Wherever a method is named below, the value is a machine-learned estimate of what it would give, not a calculation or measurement. Some random noise has been added.

Within the ML-predicted HSE06 approximation, the defect-pair binding energy (all species neutral, positive for attraction) for Be at a site normally held by Si and the O_i defect side by side in silicon takes the value 0.8 eV.
Within the ML-predicted HSE06 approximation, the total cluster binding energy for a complex of one vacancy and one Sb and one Si on adjoining lattice sites in germanium (remark: all defects neutral) takes the value 1.9 eV.
Question: For a single NSi3V defect in germanium, what is the full dissociation energy (cost of separating the cluster into a vacancy and individual dopants, all neutral) in ML-predicted HSE06? Answer: 1.46 eV.
Here the binding energy (separated minus paired, all defects neutral) for the Au_i defect paired with Ru substituting for Ge at nearest-neighbour distance in SiGe is given by ML-predicted HSE06 as 1.5 eV.
Note that the ML-predicted HSE06 binding energy (cost of moving the two defects far apart, all species neutral) for an interstitial Ru atom in the first coordination shell of F at a site normally held by Si in SiGe is about 2.56 eV.
If you need the defect-pair binding energy (all species neutral, positive for attraction) for the B-on-Ge substitution paired with interstitial Fe at nearest-neighbour distance in Ge, ML-predicted HSE06 gives 1.99 eV.
[ML-predicted HSE06] The defect-pair binding energy (all species neutral, positive for attraction) for the Zn_i defect as a nearest neighbour of substitutional Sn in germanium is 0.2 eV.
The ML-predicted HSE06 data give the binding energy (cost of moving the two defects far apart, all species neutral) for the Sr_Ge substitutional defect and W on the Si sublattice on neighbouring sites in SiGe as 2.3 eV.
The ML-predicted HSE06 incremental binding energy (separate cluster and interstitial minus the combined complex, all neutral) for the defect in Si made by adding one Co atom in an interstitial position to a vacant site bordered by four Bi in substitutional positions is 0.8 eV.
The short answer is that the ML-predicted HSE06 defect binding energy (pair and separate parts all uncharged, positive means bound) for Cl at a site normally held by Si and Na substituting for Si side by side in silicon is 3.8 eV.
Note that the ML-predicted HSE06 binding energy (energy released when two neutral defects form a neutral pair) for Ge (Fd-3m) with a single Mn atom replacing Ge sitting right next to a single C interstitial is 2.90 eV.
Turning to Fe on the Si sublattice and Ni at an interstitial site side by side in silicon, the ML-predicted HSE06 defect binding energy (pair and separate parts all uncharged, positive means bound) amounts to 1.4 eV.
Here the binding energy (separated minus paired, all defects neutral) for substitutional Hf on the Ge site in the first coordination shell of H occupying one Si site in SiGe, ordered as zinc blende (the real alloy is random) is given by ML-predicted HSE06 as 2.1 eV.
For one Ni atom in place of a host Si atom paired with a single Ca atom replacing Si at nearest-neighbour distance in SiGe, ordered as zinc blende (the real alloy is random), the binding energy (drop in energy from two distant neutral defects to one neutral pair) expected from ML-predicted HSE06 is about 0.55 eV.
We consider Hf on the Si sublattice and the Bi-on-Si substitution in adjacent positions in the silicon lattice (remark: all defects neutral), for which the ML-predicted HSE06 defect-defect binding energy is 0.9 eV.
Q: What is the ML-predicted HSE06 defect-defect binding energy for SiGe with the C_i defect sitting right next to an extra Li atom between lattice sites (remark: all defects neutral)? A: about 1.2 eV.
If ML-predicted HSE06 is used for a pair of adjacent defects in Ge comprising substitutional Ca and the Y-on-Ge substitution, the resulting pair binding strength (energy by which the neutral pair lies below its separate neutral constituents) is 2.6 eV.
